Estimated by a model fitted to DFT

When the Lu-N pair (Lu_Hf–N_O) in monoclinic hafnium oxide is calculated with estimated HSE06 (remark: shallow levels aren't counted), the (4+/3+) CTL above the VBM is 0.73 eV.
When the Cl-H pair (Cl_i–H_i) in 3C-silicon carbide is calculated with ML-HSE06, the pair binding energy (positive means attraction) for neutral pair from neutral constituents is 2.5 eV.